HfZr2NiRu2Ga3 [Amm2]; ML-r²SCAN; elastic constant (C12) 147 GPa
Rb2Cd10In5Ag3Te20 [P2_1/m, no. 11]; ML-r2SCAN+rVV10 and r2SCAN; elastic constant (C12) 21 GPa
YC8 [P6/mmm, no. 191]; ML-r²SCAN; elastic constant (C12) 132 GPa
GeVO3 [Pnma, no. 62]; ML-r²SCAN; elastic constant (C12) 93 GPa